Estimates for ideal, clean interfaces

ScGe2(021)/Ca(110) junction; ML-estimated r2SCAN+rVV10; work of separation 2.1 J/m²
Mo3B2(100)/Fe(110) junction; ML-estimated r2SCAN+rVV10; work of separation 4.9 J/m²
TaSi2(0001)/Rb2O(111) junction; ML-estimated r2SCAN+rVV10 (remark: this method failed a lab check: work of separation); work of separation 0.6 J/m²
P21/c Co2Al9(001) on I4/mcm Ba3TiS5(001); ML-estimated r2SCAN+rVV10 (remark: this method failed a lab check: work of separation); work of separation 1 J/m²